- Zr3Mn8Al (P3m1), (11-20) face: ML-RPBE specific surface energy 1.7 J/m2
- Fe3Pd (Fm-3m), (111) surface: ML-r2SCAN meta-GGA specific surface energy 2.2 J/m2
- Sc3NbCu4 (I4/m), (110) face: ML-r²SCAN+rVV10 specific surface energy 1.8 J/m2
- ordered Cd0.8Zn0.2Se (R3m), (10-11) face: ML-r2SCAN meta-GGA specific surface energy 0.5 J/m2
- BaCaPtO3 (C2/m), (20-1) face: ML-r2SCAN meta-GGA specific surface energy 0.7 J/m2
- Mn5Sc2S8 (I-4m2), (116) face: ML-r2SCAN meta-GGA specific surface energy 0.6 J/m2
- Ca2CeO4 (Cmce), (001) surface: ML-r2SCAN meta-GGA specific surface energy 0.9 J/m2
- Ca2CdAsP (Cmc2_1), (110) face: ML-r²SCAN+rVV10 specific surface energy 1.0 J/m2